Rough figures, taken from calculations and perturbed at random

At the approximate r2SCAN level, Pd atom at an interstitial site [+2] in SrTiO3 (tetragonal) shows a migration barrier (in all three dimensions) of 2.79 eV. According to approximate r2SCAN, Ge migration by the interstitial mechanism in BN (P63/mmc) (hexagonal, charge 0, unpaired electrons: 2) has a migration energy (within the (0 0 1) plane) of 0.11 eV. According to approximate r2SCAN, interstitial Pt, q = 0 in 3C-SiC has a rate-limiting migration barrier (in all three dimensions) of 1.71 eV. According to approximate r2SCAN, Si_Al + V_Al complex [-2] in AlAs (F-43m) (zinc-blende) has a migration enthalpy (in all three dimensions) of 2.56 eV. According to approximate r2SCAN, substitutional S on the O sublattice diffusing with a O vacancy with charge +2 in wurtzite ZnO has an activation energy for migration (within the (0 0 1) plane) of 1.56 eV. At the approximate HSE06 level, mobile interstitial Fe in charge state +3 in TiO2 (rutile, unpaired electrons: 3) (remark: The test that the top is a first-order saddle didn't settle; If the spin changes on the way, to 5 unpaired electrons, the barrier in r2SCAN could be as low as 0.20 eV; In HSE06 the form with 5 unpaired electrons is 0.30 eV lower, and its own barrier is 0.24 eV) shows a migration barrier (along [0 0 1]) of 0.74 eV. At the approximate r2SCAN level, diffusing Ge interstitials carrying total charge +2 in CaF2 (Fm-3m) (fluorite-type) (remark: r2SCAN's barrier changed by -0.34 eV from the smaller supercell to the larger, so it may not be converged in the cell's size) shows an energy barrier for diffusion (excluding formation) (in all three dimensions) of 1.48 eV. According to approximate r2SCAN, Be_int in charge state +2 in litharge-type SnO has a migration barrier (within the (0 0 1) plane) of 0.81 eV. At the approximate r2SCAN level, As_P bound to a nearest-neighbour P vacancy in charge state -1 in zinc-blende GaP shows a diffusion barrier (in all three dimensions) of 2.08 eV. At the approximate r2SCAN level, Fe_i(+2) in GaN (wurtzite, unpaired electrons: 4) shows a hopping barrier for long-range diffusion (within the (0 0 1) plane) of 1.21 eV. At the approximate r2SCAN level, Zn_i in charge state +2 in AlN (P63mc) (wurtzite) shows a migration energy (within the (0 0 1) plane) of 1.08 eV. According to approximate r2SCAN, Na migration by the interstitial mechanism in ZrO2 (P21/c) (monoclinic, charge +1) has a migration barrier (within the (-1 0 2) plane) of 2.5 eV. At the approximate HSE06 level, interstitial N atoms carrying total charge -1 in Y3Al5O12 (garnet) shows a migration barrier (along [1 1 -1]) of 1.07 eV. At the approximate r2SCAN level, Pt migration by the vacancy mechanism in Ag (Fm-3m) (fcc, on Ag's site, paired with a vacancy of Ag) shows a migration barrier (in all three dimensions) of 0.82 eV. At the approximate HSE06 level, Co on interstitial sites with charge +1 in HfSiO4 (zircon-type, unpaired electrons: 2) (remark: By the program's test, r2SCAN's top is a crossing of two electronic states, and not a smooth saddle) shows a migration barrier (along [0 0 1]) of 0.83 eV. At the approximate r2SCAN level, vacancy-mediated As_Si (V_Si partner) in the 0 charge state in silicon (unpaired electrons: 1) shows a migration enthalpy (in all three dimensions) of 0.95 eV. According to approximate HSE06, interstitial P diffusion in GeO2 (P42/mnm) (rutile, charge +3) has a kinetic barrier to long-range diffusion (in all three dimensions) of 2.81 eV. At the approximate r2SCAN level, Ga_Al + V_Al complex with charge -3 in θ-Al2O3 shows a hopping barrier for long-range diffusion (along [0 1 0]) of 2.73 eV. According to approximate r2SCAN, the interstitial Ta atom [+1] in SiGe (F-43m) (ordered zinc-blende, unpaired electrons: 2) has an energy barrier for diffusion (excluding formation) (in all three dimensions) of 2.23 eV. According to approximate r2SCAN, Cu(Ta) diffusing via V(Ta) in TaN (P-6m2) (WC-type) (remark: 2 of the search's elastic bands or relaxations gave no result, which could hide a lower path) has an energy barrier for diffusion (excluding formation) (within the (0 0 1) plane) of 3.09 eV. According to approximate r2SCAN, Ni-site Ru with an adjacent Ni vacancy in Ni (Fm-3m) (fcc) has an activation energy for migration (in all three dimensions) of 0.93 eV. According to approximate r2SCAN, the Ni_Ti–V_Ti complex in TiSi2 (C54) has an activation energy for migration (along [1 1 0]) of 3.91 eV. At the approximate r2SCAN level, migration of interstitial titanium in C (Fd-3m) (diamond-cubic, charge 0) shows a diffusion barrier (in all three dimensions) of 1.22 eV. At the approximate r2SCAN level, zirconium migration by the interstitial mechanism in MgO (Fm-3m) (rock-salt, charge +4) (remark: 1 of the search's elastic bands or relaxations gave no result, which could hide a lower path; r2SCAN's barrier changed by -0.43 eV from the smaller supercell to the larger, so it may not be converged in the cell's size) shows a migration barrier (in all three dimensions) of 4.37 eV. At the approximate HSE06 level, Cl on interstitial sites in the +1 charge state in ZnTe (zinc-blende) (remark: The final single points moved r2SCAN's barrier by -0.15 eV, so it depends on the k-points, or on which electronic state a run finds) shows a kinetic barrier to long-range diffusion (in all three dimensions) of 1.21 eV. According to approximate HSE06, vacancy-assisted Se on S sites (with V_S) [0] in MoS2 (bulk 2H) (remark: At the highest saddle the closed shell isn't the lowest electronic state; If the spin changes on the way, to 2 unpaired electrons, the barrier in r2SCAN could be as low as 2.49 eV; If the spin changes on the way, to 2 unpaired electrons, the barrier in HSE06 could be as low as 2.41 eV) has a diffusion barrier (within the (0 0 1) plane) of 3 eV. According to approximate r2SCAN, the C_Ge-V_Ge pair in charge state 0 in Ge (Fd-3m) (diamond-cubic) (remark: The final single points moved r2SCAN's barrier by -0.16 eV, so it depends on the k-points, or on which electronic state a run finds; At the lowest form or the saddle a carrier is only weakly bound, and spreads over much of the supercell) has a diffusion barrier (in all three dimensions) of 1.85 eV. According to approximate r2SCAN, mobile interstitial Cl carrying total charge -1 in bixbyite Y2O3 has a long-range migration barrier (in all three dimensions) of 1.57 eV. According to approximate r2SCAN, Sn_Zn–V_Zn pair carrying total charge 0 in ZnSe (zinc-blende) has a long-range migration barrier (in all three dimensions) of 1.2 eV. According to approximate HSE06, Ru on interstitial sites [+1] in YF3 (orthorhombic, unpaired electrons: 1) has a diffusion barrier (along [0 1 0]) of 1.42 eV. At the approximate r2SCAN level, the interstitial F atom [-1] in Si2N2O (Cmc21) (orthorhombic) shows a migration barrier (along [0 0 1]) of 0.54 eV. At the approximate r2SCAN level, Ta_i carrying total charge +2 in GaSb (zinc-blende, unpaired electrons: 3) (remark: The search reached its limit of time before it had tried every likely hop, so a lower path is likelier than usual; The lowest form's or the saddle's largest moves, in the smaller cell and then in HSE06, add up to over 0.8 Å, so HSE06's value is less sure) shows a migration barrier (in all three dimensions) of 1.62 eV.